Surrogate-model predictions for known or invented materials (not calculations):

| crystal | symmetry | case | method | remark | result |
|---|---|---|---|---|---|
| NiPt$_{2}$Te$_{4}$ | C2/m, no. 12 | (001) surface plane | ML-r²SCAN | - | electron work function 4.73 eV |
| Fe6Ag2Te7S3 | Cmm2 | - | ML-r2SCAN+rVV10 | - | hole effective mass m$_{h}$* 1.00 m0 |
| a-Al$_{17}$Sb$_{10}$Se$_{37}$Te$_{36}$ | - | - | an ML model of a learned potential | - | specific mass 4.92 g/cm3 |
| trigonal Ta$_{2}$C(10$\bar{1}$0) on cubic Si(110) | - | - | ML-r2SCAN+rVV10 | this method failed a lab check | work of separation W$_{sep}$ 4.20 J/m² |
| elemental tin | I4$_{1}$/amd, no. 141 | dilute limit of Zr doping | ML-r²SCAN | - | impurity solution energy relative to its pure element 0.24 eV |
| P4/mmm MnIr(112) on P63mc BeO(11-20) | - | - | ML-r2SCAN+rVV10 | this method failed a lab check | work of separation W$_{sep}$ 1.22 J/m² |
| La$_{3}$ZnGe$_{3}$ | Imm2, no. 44 | - | ML-r²SCAN | - | bulk modulus 68 GPa |
| ZrGa2Ge | I-4m2 | - | ML-r2SCAN, quasi-harmonic to first order | - | mean linear thermal expansion coefficient at room temperature from r2SCAN 13.1 10⁻⁶/K |
| AlAs/Al$_{0.25}$Ga$_{0.75}$As$_{0.5}$Sb$_{0.5}$ heterojunction (substrate: GaAs(001)) | - | - | ML-HSE06+SOC | this method failed a lab check | valence band offset (AlAs relative to Al$_{0.25}$Ga$_{0.75}$As$_{0.5}$Sb$_{0.5}$) -1.14 eV |
| Ba$_{8}$Nb$_{15}$AsO$_{48}$ | Cm, no. 8 | - | ML-r²SCAN | - | isotope-pure κ$_{ph}$ at room temperature, averaged over directions (BTE, r2SCAN) 1.77 W/(m K) |
| a-Hf$_{0.85}$Si$_{0.09}$Al$_{0.06}$O$_{1.97}$ | - | - | ML-r2SCAN+rVV10 | a learned potential made the glass | elastic modulus 144 GPa |
| AgSbO3/SrSnO3 on SrTiO3(001) | - | - | an ML model of a dielectric-dependent hybrid+SOC | this method failed a lab check | conduction band offset (SrSnO$_{3}$ relative to AgSbO$_{3}$) 2.43 eV |
| Sc$_{3}$Mn$_{2}$As$_{2}$W$_{3}$O$_{21}$ | Pnma, no. 62 | - | ML-r2SCAN+U | - | electron effective mass m* 5.4 m0 |
| Al$_{0.125}$In$_{0.875}$As/Ga$_{0.6875}$Al$_{0.3125}$As heterojunction (substrate: GaAs(001)) | - | - | ML-HSE06+SOC | this method failed a lab check | conduction band offset (Al$_{0.3125}$Ga$_{0.6875}$As relative to In$_{0.875}$Al$_{0.125}$As) 0.67 eV |
| a-Zn$_{0.68}$Hf$_{0.32}$O$_{1.32}$ | - | - | ML-r2SCAN+rVV10 | a learned potential made the glass | elastic modulus 106 GPa |
| Ba(IO3)2·H2O | C2/c | - | ML-r²SCAN | - | E$_{form}$ -1.07 eV/atom |
| Ca$_{3}$YAu$_{4}$ | Im$\bar{3}$m, no. 229 | - | ML-r²SCAN | - | plasma frequency ω$_{p}$ 5.97 eV |
| La$_{3}$Al$_{2}$Cu$_{2}$ | Immm, no. 71 | - | ML-r²SCAN | - | plasma frequency ω$_{p}$ 2.76 eV |
| Ca2Ag2Ga | C2/m | - | ML-r²SCAN | - | predicted VBM–CBM gap 0.00 eV |
| Sn$_{3}$Bi$_{2}$ | P$\bar{3}$m1, no. 164 | - | ML-r2SCAN+rVV10 | - | bulk modulus 43.8 GPa |
| amorphous Tm0.7Mg0.3O1.35 on GaN | - | - | ML-r2SCAN with hybrid band edges | a learned potential made the glass; this method failed a lab check; 4f levels left out | conduction-band offset ΔE$_{c}$ (Tm$_{0.7}$Mg$_{0.3}$O$_{1.35}$ minus GaN) 1.32 eV |
| film of La$_{3}$Au on a-ZrO$_{2}$ | - | - | ML-r²SCAN | a learned potential made the glass; this method failed a lab check | eWF 3.57 eV |
| HfPt$_{3}$/O-terminated diamond(111) Schottky contact | - | - | ML-r²SCAN | - | interface energy E$_{int}$ -2.95 J/m² |
| BiO$_{2}$ in bilayer form | - | - | ML-r2SCAN+rVV10 | this method failed a lab check | ideal work of separation 0.498 J/m² |